{"formula": "HfFe6In6", "sg": "Pm-3n", "xc": "ML-r²SCAN", "largest spin moment within a sphere [μB]": 2.72}
{"formula": "Mn2Zn3P", "sg": "R-3m, no. 166", "xc": "ML-r²SCAN", "largest spin moment within a sphere [μB]": 3.73}
{"formula": "YMn2GePt2", "sg": "Fmmm", "xc": "ML-r²SCAN", "largest spin moment within a sphere [μB]": 3.88}
{"formula": "La2Co2In", "sg": "Cmmm, no. 65", "xc": "ML-r²SCAN", "largest spin moment within a sphere [μB]": 1.67}